Machine-learning estimates, not calculations

hexagonal TiB₂(101̄2) grown on hexagonal PtSn(101̄1) was studied in surrogate r2SCAN+rVV10, where its interfacial work of separation equals 3.25 J m⁻².
Within surrogate r2SCAN+rVV10, P63/mmc Ta2GaC(0001) on Fdd2 Sr3P4(100) (remark: this method failed a lab check: work of separation) is found to have an interfacial work of separation of 3.26 J m⁻².
Within surrogate r2SCAN+rVV10, TiSi₂(111) (Fddd) grown on hexagonal LaCu₂(0001) is found to have an interfacial work of separation of 2.89 J m⁻².
Within surrogate r2SCAN+rVV10, Zr(0001) on ZnTiO3(0001) (ilmenite structure) (remark: this method failed a lab check: a work of adhesion's change between two substrates) is found to have an interfacial work of separation of 2.45 J m⁻².
Within surrogate r2SCAN+rVV10, orthorhombic SiS₂(110) grown on cubic CuBr(100) is found to have an interfacial work of separation of 0.32 J m⁻².
Within surrogate r2SCAN+rVV10, cubic Xe(110) grown on cubic ScNiBi(110) is found to have an interfacial work of separation of 0.26 J m⁻².
Within surrogate r2SCAN+rVV10, Pb(001) on MoSi2(110) (molybdenum disilicide structure) (remark: this method has passed no lab check, and failed one on pairs that react) is found to have an interfacial work of separation of 1.4 J m⁻².
Within surrogate r2SCAN+rVV10, hexagonal Zn(101̄0) grown on tetragonal AgInTe₂(110) (remark: this method failed a lab check: work of separation) is found to have an interfacial work of separation of 0.64 J m⁻².
hexagonal Ti₂GaC(0001) grown on cubic HfRu(111) was studied in surrogate r2SCAN+rVV10, where its interfacial work of separation equals 4.66 J m⁻².
Within surrogate r2SCAN+rVV10, Fm-3m Ag(111) on P-6m2 GaSe(0001) (remark: this method failed a lab check: work of separation) is found to have an interfacial work of separation of 0.53 J m⁻².
Within surrogate r2SCAN+rVV10, orthorhombic TcP₃(100) grown on hexagonal MoTe₂(0001) is found to have an interfacial work of separation of 0.48 J m⁻².
Within surrogate r2SCAN+rVV10, tetragonal Gd₂BiO₂(001) grown on cubic MgAg(110) is found to have an interfacial work of separation of 1.66 J m⁻².
orthorhombic Cu₃Ge(100) grown on hexagonal AlTi₄N₃(0001) was studied in surrogate r2SCAN+rVV10, where its interfacial work of separation equals 4.12 J m⁻².
Within surrogate r2SCAN+rVV10, TiN(001) on AlF3(10−10) (rhombohedral trifluoride structure) (remark: this method failed a lab check: a work of adhesion's change between two substrates) is found to have an interfacial work of separation of 0.45 J m⁻².
Within surrogate r2SCAN+rVV10, the MoSi-ended Mo₃Si(001)/Ga(010) interface (remark: this method has passed no lab check, and failed one on pairs that react) is found to have an interfacial work of separation of 2.68 J m⁻².
the Si₂N₂O(110)/Ag(111) interface was studied in surrogate r2SCAN+rVV10 (remark: this method failed its lab check), where its interfacial work of separation equals 1.17 J m⁻².
Within surrogate r2SCAN+rVV10, C2 Ni5Ge3(100) on Pm-3m RbCaF3(110) (remark: this method failed a lab check: work of separation) is found to have an interfacial work of separation of 0.7 J m⁻².
Within surrogate r2SCAN+rVV10, tetragonal AlGaAs₂(100) [zincblende (110)] grown on orthorhombic SrTa₂O₆(100) is found to have an interfacial work of separation of 1.52 J m⁻².
Within surrogate r2SCAN+rVV10, tetragonal Nb₄N₅(001) grown on trigonal CaIr₂P₂(101̄0) (remark: this method failed a lab check: work of separation) is found to have an interfacial work of separation of 1.9 J m⁻².
Pm-3m NdHg(100) on P4/nmm NaMgAs(101) was studied in surrogate r2SCAN+rVV10 (remark: this method failed a lab check: work of separation), where its interfacial work of separation equals 1.2 J m⁻².
tetragonal Ti₅Si₄(100) grown on tetragonal NiF₂(110) was studied in surrogate r2SCAN+rVV10 (remark: this method failed a lab check: work of separation), where its interfacial work of separation equals 1.31 J m⁻².
tetragonal FePt(001) grown on cubic NbN(100) was studied in surrogate r2SCAN+rVV10, where its interfacial work of separation equals 2.93 J m⁻².
rhombohedral Sb(0001) grown on orthorhombic RuB₂(001) was studied in surrogate r2SCAN+rVV10, where its interfacial work of separation equals 1.87 J m⁻².
tetragonal NbAs(001) grown on cubic YAg(110) was studied in surrogate r2SCAN+rVV10, where its interfacial work of separation equals 3.08 J m⁻².